Within ML-r²SCAN, the (110) surface of Tb2Co3Ge5 [Ibam] is found to have a work function of 3.99 eV.